# Values estimated by a neural network (not first-principles results)

HoSSb (#194)
functional: ML-DFT (r2SCAN)
elastic constant (C33): 109 GPa

ScTa₅Pb₂O₁₆ (#139)
functional: ML-DFT (r2SCAN)
Debye temperature: 449 K

NiPt3B2 (Pm)
functional: ML-DFT (r2SCAN)
reflectance (650 nm): 48.9 %

CaAg6Ga4 (P-6m2)
functional: ML-DFT (r2SCAN)
interband ε2 (5 eV): 4.45

C₅H₁₂Br₃Cu₂N (#2)
functional: ML-r2SCAN + SOC
conduction spin splitting: 0.0 meV

Ca₄Y₄Mg₃Co₂Cu₃ (#25)
functional: ML-DFT (r2SCAN)
elastic constant (C11): 64 GPa

TlAlO₂(OH)₂ (#14)
functional: ML-DFT (r2SCAN)
Young's modulus: 133 GPa

Mg₃AgAl₃Pd₂ (#215)
functional: ML-DFT (r2SCAN)
longitudinal sound speed: 5.30 km/s

Hf₃Ga₁₅Cu₃Ir₄Rh (#5)
functional: ML-DFT (r2SCAN)
states at the Fermi level: 0.320 per eV per atom

C₁₁H₁₂N₄O₃S (#2)
functional: ML-r2SCAN+rVV10 shifted to the HSE06 gap
estimated onset above band gap: 0.043 eV

Ru₂VIn (#123)
functional: ML-DFT (r2SCAN)
resistivity times mean free path along worst axis: 53 ×10⁻¹⁶ Ω m²

Bi₂Te₂Se(0001) (R3̄m) contacted by Mo₅Si₃(110) (I4/mcm)
functional: ML-r2SCAN+rVV10 with HSE06 band edges
remark: this method failed a lab check
hole barrier: 0.88 eV